Estimated by a model fitted to DFT

1. I4/mmm TaNi2(001) on P-4m2 InGaAs2(100) [zincblende (110)]: ML-predicted r2SCAN+rVV10 (remark: this method failed a lab check: work of separation) work of separation W_sep 2.68 J/m^2
2. LaSeF (10-10) (P6_3/mmc)/Rb2HgO2 (001) (I4/mmm): ML-predicted r2SCAN+rVV10 work of separation W_sep 0.38 J/m^2
3. Sn (100)/NbSi2 (11−21) stack: ML-predicted r2SCAN+rVV10 (remark: this method has passed no lab check, and failed one on pairs that react) work of separation W_sep 1.76 J/m^2
4. Pd5B2 (100) (C2/c)/Cd (0001) (P6_3/mmc): ML-predicted r2SCAN+rVV10 work of separation W_sep 2.55 J/m^2
5. Ti4O5 (101) (I4/m)/La2O3 (0001) (P-3m1): ML-predicted r2SCAN+rVV10 (remark: this method failed a lab check: work of separation) work of separation W_sep 2.11 J/m^2
6. SrSn2As2 (0001) (R-3m)/Mo3Ge (100) (Pm-3n): ML-predicted r2SCAN+rVV10 work of separation W_sep 2.24 J/m^2
7. P63/mmc NiAs(10-11) on F-43m NiMnSb(111): ML-predicted r2SCAN+rVV10 work of separation W_sep 3.12 J/m^2
8. Nb3Sn (110) (Pm-3n)/Lu2WO6 (001) (P2/c): ML-predicted r2SCAN+rVV10 (remark: this method failed a lab check: work of separation) work of separation W_sep 3.22 J/m^2
9. MoN (11-20) (P6_3mc)/Yb (111) (Fm-3m): ML-predicted r2SCAN+rVV10 work of separation W_sep 2.71 J/m^2
10. Y (0001)/HfSiO4 (100) stack: ML-predicted r2SCAN+rVV10 (remark: this method failed a lab check: a work of adhesion's change between two substrates) work of separation W_sep 1.76 J/m^2
11. Si2CN4 (100) (Aea2)/ZnAl2S4 (100) (Fd-3m): ML-predicted r2SCAN+rVV10 work of separation W_sep 1.05 J/m^2
12. Au (110) (Fm-3m)/ZnWO4 (110) (P2/c): ML-predicted r2SCAN+rVV10 (remark: this method failed a lab check: work of separation) work of separation W_sep 0.81 J/m^2
13. HfSi (001) (Pnma)/Ta2O5 (110) (C2/c): ML-predicted r2SCAN+rVV10 (remark: this method failed a lab check: work of separation) work of separation W_sep 1.61 J/m^2
14. Dy (10-10) (P6_3/mmc)/CaO (100) (Fm-3m): ML-predicted r2SCAN+rVV10 (remark: this method failed a lab check: work of separation) work of separation W_sep 0.95 J/m^2
15. La (001)/Al-terminated Ti2AlC (0001) stack: ML-predicted r2SCAN+rVV10 (remark: this method has passed no lab check, and failed one on pairs that react) work of separation W_sep 1.95 J/m^2
16. Ta2Se (001) (P4/nmm)/MgSb2O6 (100) (P4_2/mnm): ML-predicted r2SCAN+rVV10 (remark: this method failed a lab check: work of separation) work of separation W_sep 0.46 J/m^2